| Crystal | Symmetry | Functional | Result |
|---|---|---|---|
| triclinic Al2V4Ga8O21 | P-1 | ML-r2SCAN, quasi-harmonic to first order | mean linear thermal expansion at 300 K by r2SCAN 5 10⁻⁶/K |
| monoclinic Mg4Ga6Si3SnAs14 | P2_1/m | ML-r2SCAN, quasi-harmonic to first order | mean linear thermal expansion at 300 K by r2SCAN 6 10⁻⁶/K |
| tetragonal CuGaS2 | I-42d | ML-r2SCAN+rVV10, quasi-harmonic to first order | mean linear thermal expansion at 300 K by r2SCAN 9 10⁻⁶/K |
| hexagonal GaB2 | P6/mmm | ML-r2SCAN, quasi-harmonic to first order | mean linear thermal expansion at 300 K by r2SCAN 15 10⁻⁶/K |
| orthorhombic CaLaPtSi3 | Fmmm | ML-r2SCAN, quasi-harmonic to first order | mean linear thermal expansion at 300 K by r2SCAN 10 10⁻⁶/K |
| hexagonal Zr3AlC2 | P6_3/mmc | ML-r2SCAN | mean linear thermal expansion at 300 K 7 ppm/K |
| NiVTe2 | P-3m1 | ML-r2SCAN, quasi-harmonic to first order | mean linear thermal expansion at 300 K by r2SCAN 15 10⁻⁶/K |
| orthorhombic CaB2C14 | Cmmm | ML-r2SCAN, quasi-harmonic to first order | mean linear thermal expansion at 300 K by r2SCAN 4 10⁻⁶/K |
| HfGa | P4/nmm | ML-r2SCAN | mean linear thermal expansion at 300 K 9 ppm/K |
| In6MoO12 | R-3 | ML-r2SCAN | mean linear thermal expansion at 300 K 10 ppm/K |
| cubic Sc6Pd13Sb4 | Im-3m | ML-r2SCAN | mean linear thermal expansion at 300 K 14 ppm/K |
| La2MnTe4 | P222 | ML-r2SCAN+rVV10 | mean linear thermal expansion at 300 K 13 ppm/K |
| monoclinic Y6Pt2S | P2_1/c | ML-r2SCAN+rVV10 | mean linear thermal expansion at 300 K 10 ppm/K |
| MgCuP2Pt2 | P1 | ML-r2SCAN, quasi-harmonic to first order | mean linear thermal expansion at 300 K by r2SCAN 11 10⁻⁶/K |
| cubic Sc2S3 | Ia-3 | ML-r2SCAN | mean linear thermal expansion at 300 K 9 ppm/K |
| tetragonal ordered MgTe0.5Se0.5 | P-4m2 | ML-r2SCAN+rVV10 | mean linear thermal expansion at 300 K 5 ppm/K |